Machine-learning estimates, not calculations

corundum (alumina), copper-beryllium pair (Cu_i–Be_Al)
functional: ML-predicted DFT-HSE06
remark: shallow levels aren't counted
transition level ε(0/2-) measured down from the CBM: 0.47 eV

HfO2 in P21/c, N migration by the interstitial mechanism, monoclinic, charge +3
functional: estimated DFT-HSE06
migration barrier: 1.92 eV

4H-silicon carbide, V_C-mediated Sc_C diffusion, charge state -1
functional: ML-predicted DFT-HSE06
migration barrier: 4.56 eV

GaN in P63mc, Zr migration by the vacancy mechanism, wurtzite, on Ga's site, paired with a vacancy of Ga, charge -2
functional: ML-DFT-r2SCAN
migration barrier: 2.38 eV

low quartz (silica), chromium-vacancy pair (Cr_i–V_O)
functional: surrogate DFT-HSE06
remark: shallow levels aren't counted
transition level ε(+/0) measured from the VBM: 4.58 eV

diamond-cubic carbon, interstitial nickel diffusion, charge state +1
functional: ML-DFT-HSE06
migration barrier: 0.46 eV

diamond cubic silicon in Fd-3m, no. 227, cobalt-barium pair (Co_i–Ba_Si)
functional: surrogate DFT-HSE06
complex binding energy (> 0 is attractive) for Fermi energy at the valence band edge: 0.29 eV